ML estimates (not first-principles results).

ML-r2SCAN+rVV10 with HSE06 band edges run on orthorhombic YF₃ (010)/cubic GeTe (110) finished: valence offset (film less substrate) = -6.22 eV
ML-r2SCAN+rVV10 run on CaWO₄ (112) with a TiAl (101) overlayer (remark: this method failed a lab check) finished: work of separation = 1.27 J/m²
ML-r2SCAN+rVV10 run on tetragonal Cd₃BeTe₄ (I4̄2m, #121), neutral Te vacancy, Te-rich finished: formation energy = 2.61 eV
ML-r2SCAN meta-GGA run on Zr₅Te₄ on an AlGaAs₂ (110) substrate finished: interface energy = 0.40 J/m²
ML-r2SCAN+rVV10 run on AgMgYS3 (Cm), at 300 K finished: isotopically pure lattice thermal conductivity = 1.27 W/(m K)
ML-r2SCAN meta-GGA run on monoclinic BeZnTe₂ (P2₁, #4) finished: electronic permittivity by r2SCAN = 7.61
ML-r2SCAN+rVV10 run on Hf2ZrN4 (Cmcm) finished: mean lattice thermal conductivity with one isotope of each element at 300 K by the Boltzmann equation in r2SCAN = 13.2 W/(m K)
ML-r2SCAN meta-GGA run on Pb3MgS4 (I-43m), (321) surface, from the bulk band edges finished: ionization energy = 4.67 eV
ML-r2SCAN+rVV10 run on trigonal Ti₂In₂N (P3̄m1, #164), (0001) facet finished: surface energy = 0.92 J/m2
ML-r2SCAN meta-GGA run on tetragonal ordered Ba₀.₅Ca₀.₅SiGeNi₂ (P4/nmm, #129) finished: bulk modulus = 60 GPa
ML-HSE06 + spin-orbit coupling run on junction between In₀.₂₅Al₀.₁₈₇₅Ga₀.₅₆₂₅As₀.₁₈₇₅P₀.₈₁₂₅ and InₓGa₁₋ₓP (x = 0.4375) grown on GaP(001) (remark: this method failed a lab check) finished: electron barrier from the first layer into the second = 0.03 eV
ML-r2SCAN+rVV10 run on KBr (110) with a Pd (111) overlayer (remark: this method failed a lab check) finished: work of separation = 0.66 J/m²